Approximate values from a learned model for materials that may not exist (not simulated directly).

We ran ML-r2SCAN+rVV10 on bilayer YBr3 (remark: this method failed a lab check) and found that its work of separation is 0.160 J/m².
We ran an ML model of the study of adsorption in HSE06+D4 (starting from r2SCAN's structures) on the (010) surface plane of Er5S5Si (Cm) and found that its CH3 adsorption energy (HSE06+D4) is 0.38 eV.